Sr2MoWO6 (space group P21/c)
functional: ML-r2SCAN+U
conduction-band effective mass: 1.1 m0

PbZr$_{0.75}$Ti$_{0.25}$O$_3$/Sr$_{0.5}$Ca$_{0.5}$HfO$_3$ heterojunction, pseudomorphic on BiGa$_{0.75}$In$_{0.25}$O$_3$(001)
functional: an ML model of a dielectric-dependent hybrid with spin–orbit coupling
remark: this method failed a lab check
conduction band discontinuity ΔE$_c$ (positive if higher in Sr$_{0.5}$Ca$_{0.5}$HfO$_3$): 2.0 eV

B$_2$H$_{16}$NO (space group Pma2, No. 28), neutral N vacancy, N-rich
functional: ML-r²SCAN
formation energy: 3.6 eV

SrNa$_2$GeO$_4$ (space group I-42m, No. 121), (001) surface plane
functional: ML-r²SCAN
IP: 4.3 eV

a-Si$_{0.71}$Mg$_{0.29}$O$_x$N$_y$ (N/(N+O) = 0.17)
functional: ML-r²SCAN
remark: a learned potential made the glass
energy of formation: -2.6 eV atom⁻¹

GaScTeO$_6$ (space group P-31c, No. 163)
functional: ML-r²SCAN
optical dielectric constant: 4.0

WZr$_2$ (space group I4/mmm, No. 139), (116) surface plane
functional: ML-r²SCAN
work function φ: 3.5 eV

Al$_2$Ta$_2$ZrHfO$_{12}$ (space group P1, No. 1)
functional: ML-r²SCAN
shear modulus: 109 GPa